Formula, Space group, Theory, Bulk modulus [GPa]
Ti7SnNb8Sb8O48, "P1, triclinic", ML-DFT (r2SCAN), 99
AmMo16O44, "P1, triclinic", ML-r2SCAN+U, 38.1
Ca2BiMg2GaO7, Ima2, ML-DFT (r2SCAN), 115
B4Sr4O11, "P1, triclinic", ML-DFT (r2SCAN), 73
ZrAg2Zn3, "P4/mmm, tetragonal", ML-DFT (r2SCAN), 107
PdAlTe4, C2/m, ML-r2SCAN+rVV10, 45.8
Sc6Cu2S9, "P-31m, trigonal", ML-r2SCAN+rVV10, 82
Sr3SiP2, P-62m, ML-r2SCAN+rVV10, 48.0
Re2O7, Cmc21, ML-DFT (r2SCAN), 18.5
Mn2Zn3Ga3Cu3Pd3Au16, "F-43m, cubic", ML-DFT (r2SCAN), 139
Hf4Ti16Zn3Ga, "P4/mmm, tetragonal", ML-DFT (r2SCAN), 111
LuMnAlCu9, "P3, trigonal", ML-DFT (r2SCAN), 129
Na14Ba14MgN6, "Fm-3m, cubic", ML-DFT (r2SCAN), 11.6
Ti2Sb3Fe4CuGe4Au, "I-4m2, tetragonal", ML-DFT (r2SCAN), 101
BaZnAs2O5, "P3221, trigonal", ML-DFT (r2SCAN), 43.9
AlHf, "Fm-3m, cubic", ML-DFT (r2SCAN), 111